Estimated by a model fitted to DFT

When the complex formed by silicon at the oxygen position and an interstitial nitrogen atom in baddeleyite-type hafnium oxide is calculated with ML-DFT-HSE06 (remark: shallow levels aren't counted), the (+3/+5) defect level above the top of the valence band is 1.8 eV.

We ran surrogate DFT-HSE06 on Hf on Al's site next to interstitial vanadium (V, which isn't a vacancy) in α-Al2O3 (R-3c) (remark: shallow levels aren't counted) and found that its (0/+1) defect level above the top of the valence band is 6.1 eV.

We ran ML-DFT-HSE06 on the complex formed by calcium at the gallium position and an interstitial carbon atom in β-gallium oxide (C2/m) (remark: shallow levels aren't counted) and found that its (+1/+2) defect level above the top of the valence band is 0.32 eV.

When the complex formed by beryllium at the silicon position and an interstitial vanadium atom in quartz (silica) (P3_221) is calculated with surrogate DFT-HSE06 (remark: shallow levels aren't counted), the (0/+1) defect level above the top of the valence band is 3.32 eV.

We ran surrogate DFT-HSE06 on Mo on Zr's site next to interstitial Fe in monoclinic ZrO2 (P21/c) (remark: shallow levels aren't counted) and found that its (+3/+4) defect level above the top of the valence band is 1.99 eV.

When the complex formed by titanium at the silicon position and tungsten at the silicon position in 4H-silicon carbide is calculated with ML-DFT-HSE06 (remark: shallow levels aren't counted), the (+1/+2) defect level above the top of the valence band is 1.16 eV.

When the complex formed by a nitrogen substitutional and an interstitial lithium atom in carbon (Fd-3m) is calculated with ML-predicted DFT-HSE06 (remark: shallow levels aren't counted), the (+1/+2) defect level above the top of the valence band is 1.07 eV.

We ran surrogate DFT-HSE06 on Mn on Al's site next to a vacancy of N in wurtzite AlN (P63mc) (remark: shallow levels aren't counted) and found that its (0/+1) defect level above the top of the valence band is 1.74 eV.

When the complex formed by silicon at the nitrogen position and a nitrogen self-interstitial in boron nitride (F-43m) is calculated with ML-DFT-HSE06 (remark: shallow levels aren't counted), the (-2/-1) defect level above the top of the valence band is 4.48 eV.